Estimated by a model fitted to DFT

estimated HSE06 gives the Cu interstitial with Al at a site normally held by Zr as its nearest neighbour in HfZrO4 (Pc) (an ordered alloy) a neutral complex dissociation energy of 4.82 eV.